Estimates, from a fitted model

For each compound: ML-estimated optical refractive index; ML-estimated temperature of fusion [K]; ML-estimated dielectric constant; ML-estimated band-gap energy [eV]; ML-estimated mean atomic volume [Å³ per atom]
Cs2Cd2Te3O12 1.9 1311 11 2.82 15.7
Na4Mg7P6O24 1.6 1484 7.7 7.67 10.7
Li2CoMo2O8 2.0 1215 10 2.27 11.8
GeAg2PdCl8 1.9 511 5.8 2.22 25
Ba3Ce2Ti3Te13 3.1 1343 24 0.28 32
VSrHPb0.92Eu0.08O5 2.0 1208 16 3.06 14.2
K2V2S3O12 1.7 979 7.0 2.38 13.9
Cs3FeAgBr6 1.8 745 6.4 2.65 35
KHW4O13 2.2 1174 33 3.24 13.4
Li3MgRu2ClO6 2.1 1282 9 1.39 12.2
chalcopyrite magnesium germanium diarsenide 3.2 1051 12 1.50 24
Rb2Cd2Se3O12 1.7 976 7.3 4.14 16.1
Li2HgH2Cl4O 1.7 522 7.5 4.08 17.9
CsEr2Se2F3 2.0 1481 10 2.82 22
EuSr(CS3)2 2.2 1034 9 2.42 22
Ba2Mn0.75Ni0.25Ag1.86Se2O2 2.7 1469 19 1.19 20
RbIBr2 (rubidium dibromoiodate) 1.8 522 6.7 2.31 38
K6HgPt3Se6S 2.5 985 9 1.61 27
AlVO4 (aluminium orthovanadate) 2.0 1476 8 3.34 11.5
NaBi2NbO6 2.3 1307 49 2.90 14.0
Ca1.98Na0.02Mg0.01Tl0.01SiO4 1.7 2125 10 6.69 13.0
Mg0.5Zn0.5S (Fm-3m) 2.5 1533 19 3.80 17.3
O2H8CaF6 1.3 408 5.6 10.09 9.3
NaHgBr3(H2O)2 1.8 473 7.9 3.56 17.7